body-centered cubic Mo, dilute In impurity by ML-r2SCAN => solution energy relative to the elemental solute 0.84 eV
melt-quenched amorphous Zn28.8Al12.1Ti4O55.1 by ML-r2SCAN (remark: a learned potential made the glass) => low-frequency dielectric constant 12.3
Fd-3m La2Zr2O7(110) on Cmcm Sr2Ta2O7(010) by ML-r2SCAN+rVV10 with HSE06 band edges => hole barrier from La2Zr2O7 into Sr2Ta2O7 0.53 eV
Ag(001)/InTaO4(−111) (wolframite structure) interface by ML-r2SCAN+rVV10 with HSE06 band edges => n-type SBH 2.05 eV
MgNiIn2 (Cmcm), Mg and Ni on each other's sites, charge: 0 by ML-r2SCAN => formation energy of a pair of neighbouring anti-site defects 1.27 eV
Bi3Fe5O15Te (No. 1) by ML-r2SCAN => ε∞ 6.19
GeSi8C9 (I-4m2) by ML-HSE06 => formation energy -0.18 eV atom⁻¹
AgCl6Tl2Y (No. 148) by ML-r2SCAN+rVV10 => hole effective mass mp* 2.43 mₑ
amorphous Si40Mg30Sc30 oxide by ML-r2SCAN (remark: a learned potential made the glass) => formation energy -3.16 eV atom⁻¹
amorphous Ti58Si42 oxide by ML-r2SCAN+rVV10 (remark: a learned potential made the glass) => formation energy -3.13 eV atom⁻¹
PtAl2/CdS(0001) metal-semiconductor junction by ML-r2SCAN => specific interfacial energy 0.34 J m-2
Be2O4V (No. 74) by ML-r2SCAN+U => formation energy -2.73 eV atom⁻¹
GeLa4S3 (No. 139) by ML-r2SCAN+D4 => compression modulus 76 GPa
K4O4Rh (No. 12) by ML-r2SCAN => formation energy -1.33 eV atom⁻¹
C13H13NOS (No. 2) by ML-r2SCAN+rVV10 => formation energy -0.07 eV atom⁻¹
B3BeLa (No. 127) by ML-r2SCAN => electron-phonon resistivity at 300 K 29.0 uOhm cm